Estimated by a model fitted to DFT

| crystal | functional | remark | W$_{sep}$ [J/m2] |
|---|---|---|---|
| Pd$_{13}$Te$_3$(100)/LaSe(100) interface | estimated r2SCAN+rVV10 | - | 2.39 |
| Mo$_3$Te$_4$(10-11)/Mo$_3$Si(100) interface | estimated r2SCAN+rVV10 | - | 2.36 |
| Be(0001) coating on Ta-terminated Ta$_2$N(0001) | estimated r2SCAN+rVV10 | this method has passed no lab check, and failed one on pairs that react | 4.69 |
| Tl(0001) on BaWO4(101) (scheelite structure) | estimated r2SCAN+rVV10 | this method failed a lab check: a work of adhesion's change between two substrates | 0.44 |
| Si$_2$CN$_4$(100)/BaZnF$_4$(010) interface | estimated r2SCAN+rVV10 | - | 0.9 |
| P4/mmm TaRu(101) on I-4 BAsO4(100) | estimated r2SCAN+rVV10 | this method failed a lab check: work of separation | 2.87 |
| Pm-3m TiIr3(111) on Fm-3m Co2FeAl(100) | estimated r2SCAN+rVV10 | - | 4.55 |
| Pm-3m VTc(111) on F-43m InP(110) | estimated r2SCAN+rVV10 | this method failed a lab check: work of separation | 2.88 |
| V(110) coating on V$_2$O$_5$(001) | estimated r2SCAN+rVV10 | this method failed a lab check: a work of adhesion's change between two substrates | 3.83 |
| Ta$_4$AlC$_3$(0001)/SiC(111)B [F-43m] interface | estimated r2SCAN+rVV10 | this method failed a lab check: work of separation | 5.43 |
| CrB$_4$(101)/MoN(10-10) interface | estimated r2SCAN+rVV10 | - | 3.94 |
| Pna21 CdP2(010) on P63mc AlN(11-20) | estimated r2SCAN+rVV10 | - | 0.73 |